Estimates for ideal, clean interfaces

| crystal | theory | remark | work of separation [J/m²] |
|---|---|---|---|
| tetragonal LaCuOSe(101)/orthorhombic SrCaSi(101) | surrogate r2SCAN+rVV10 | - | 1.1 |
| RuAl(110) on Sr-ended SrMoO3(001) (cubic perovskite structure) | surrogate r2SCAN+rVV10 | this method has passed no lab check, and failed one on pairs that react | 1.2 |
| cubic ScPd3(110)/monoclinic Cu2GeSe3(010) | surrogate r2SCAN+rVV10 | this method failed a lab check: work of separation | 2.3 |
| hexagonal PdTe(10-11)/orthorhombic PdGe(111) | surrogate r2SCAN+rVV10 | - | 1.8 |
| fcc Cu(100)/Td-TaIrTe4(001) | surrogate r2SCAN+rVV10 | - | 1.1 |
| V(110) on a SiO2(110) (rutile type) substrate | surrogate r2SCAN+rVV10 | this method failed a lab check: a work of adhesion's change between two substrates | 2.1 |
| Pnma GdScO3(100) on Pm-3m K3OI(100) | surrogate r2SCAN+rVV10 | - | 1.4 |
| tetragonal Mo2B(001)/monoclinic Bi2O3(10-1) | surrogate r2SCAN+rVV10 | this method failed a lab check: work of separation | 1.8 |
| orthorhombic ScSi(111)/cubic NbC(100) | surrogate r2SCAN+rVV10 | - | 2.1 |
| cubic ZrIr3(110)/cubic Ir(100) | surrogate r2SCAN+rVV10 | - | 5.9 |
| tetragonal Mo2B(101)/fcc Cu(100) | surrogate r2SCAN+rVV10 | - | 3.6 |
| rhombohedral Sb2Te3(0001)/high-temperature hexagonal BaAl2O4(0001) | surrogate r2SCAN+rVV10 | - | 0.4 |